crystal; theory; remark; Young's modulus [GPa]
amorphous Al–Fe–Ta alloy (41 at.% Al, 38 at.% Fe and 21 at.% Ta); ML-r2SCAN; "a learned potential made the glass; the modulus is about 15% above a fully relaxed glass's"; 140
amorphous niobium strontium oxide (Sr/(Nb+Sr) = 0.25); ML-r2SCAN+rVV10; a learned potential made the glass; 62
amorphous Ga4Ge4Te92; ML-r2SCAN+rVV10; a learned potential made the glass; 19.3
amorphous Ta64Al21N15 oxynitride with 33% N; ML-r2SCAN+rVV10; a learned potential made the glass; 126
amorphous Si90N10 oxynitride with 50% N; ML-r2SCAN+rVV10; a learned potential made the glass; 169
a-ZnZrON (38.3 at.% Zn, 11.4 at.% Zr, 28.7 at.% O and 21.6 at.% N); ML-r2SCAN+rVV10; a learned potential made the glass; 106
amorphous niobium yttrium boron oxide (Y/(Nb+Y+B) = 0.15, B/(Nb+Y+B) = 0.08); ML-r2SCAN+rVV10; a learned potential made the glass; 71
amorphous Si63B25Al12 oxynitride with 46% N; ML-r2SCAN+rVV10; a learned potential made the glass; 133
a-W–Ti–N (38 at.% W, 17 at.% Ti and 45 at.% N); ML-r2SCAN; "a learned potential made the glass; the modulus is about 15% above a fully relaxed glass's"; 223
amorphous Co–Cr–Si–B alloy (66 at.% Co, 18 at.% Cr, 3 at.% Si and 13 at.% B); ML-r2SCAN; "a learned potential made the glass; the modulus is about 15% above a fully relaxed glass's"; 165
amorphous Ta75Ga17Ni8 oxide; ML-r2SCAN+rVV10; a learned potential made the glass; 91
amorphous Y–W–Co–P alloy (43 at.% Y, 22 at.% W, 8 at.% Co and 27 at.% P); ML-r2SCAN; "a learned potential made the glass; the modulus is about 15% above a fully relaxed glass's"; 95